Formula  Symmetry  System  Theory  IP [eV]
titanium dioxide (TiO₂)  Pbcn  (131) slab, from the bulk band edges  ML-HSE06  8.3
Li₃B₄O₆N  Cc  (201̄) slab, from the bulk band edges  ML-HSE06  7.4
ZnTeO₄  Pbcn  (110) slab, from the bulk band edges  ML-r2SCAN  8.0
Ba2ZnO2F2  I4/mmm  (001) surface, from the bulk band edges  ML-r2SCAN  2.4